Estimated by a model fitted to DFT

When P6/mmm MgB2(10-10) on Pnma CoB(001) is calculated with ML-estimated r2SCAN+rVV10, the interfacial work of separation is 4.91 J m-2.
We ran ML-estimated r2SCAN+rVV10 on the orthorhombic TaNi3(010)/rhombohedral HgIn(11-20) interface and found that its interfacial work of separation is 3.19 J m-2.
We ran ML-estimated r2SCAN+rVV10 on the orthorhombic Cu3Al(100)/rhombohedral Bi2Te2Se(0001) interface (remark: this method failed a lab check: work of separation) and found that its interfacial work of separation is 0.65 J m-2.
When Pm-3m LaPd3(111) on F-43m ZnSe(110) is calculated with ML-estimated r2SCAN+rVV10 (remark: this method failed a lab check: work of separation), the interfacial work of separation is 1.12 J m-2.
We ran ML-estimated r2SCAN+rVV10 on the cubic NbN(100)/rhombohedral Ni3C(10-14) interface and found that its interfacial work of separation is 3.35 J m-2.
When the cubic NiAl(110)/tetragonal Ta2Se(001) interface is calculated with ML-estimated r2SCAN+rVV10, the interfacial work of separation is 0.59 J m-2.
When the trigonal MgBe2N2(0001)/cubic Si(111) interface is calculated with ML-estimated r2SCAN+rVV10, the interfacial work of separation is 0.95 J m-2.
We ran ML-estimated r2SCAN+rVV10 on R-3m NaYS2(0001) on Pnma SrIn2O4(100) and found that its interfacial work of separation is 1.28 J m-2.
When the hexagonal Ta4AlC3(0001)/cubic ScPt3(111) interface is calculated with ML-estimated r2SCAN+rVV10, the interfacial work of separation is 4.92 J m-2.
We ran ML-estimated r2SCAN+rVV10 on the cubic Ag(110)/cubic ScPt(111) interface and found that its interfacial work of separation is 2.45 J m-2.
We ran ML-estimated r2SCAN+rVV10 on the cubic Nb(110)/tetragonal SrNb4O6(001) interface and found that its interfacial work of separation is 2.08 J m-2.
We ran ML-estimated r2SCAN+rVV10 on the rhombohedral Sr3P2O8(01-12)/orthorhombic CaPtO3(110) interface and found that its interfacial work of separation is 1.63 J m-2.
We ran ML-estimated r2SCAN+rVV10 on the cubic SrN2O6(100)/cubic HgF2(100) interface and found that its interfacial work of separation is 0.72 J m-2.
We ran ML-estimated r2SCAN+rVV10 on the tetragonal ThCl4(001)/tetragonal PbTiO3(100) interface and found that its interfacial work of separation is 0.57 J m-2.
When the orthorhombic GeSe(100)/rhombohedral Bi4Te3(10-14) interface is calculated with ML-estimated r2SCAN+rVV10, the interfacial work of separation is 0.36 J m-2.
When I4/mmm TaNi2(110) on F-43m GaAs(111)A is calculated with ML-estimated r2SCAN+rVV10 (remark: this method failed a lab check: work of separation), the interfacial work of separation is 2.79 J m-2.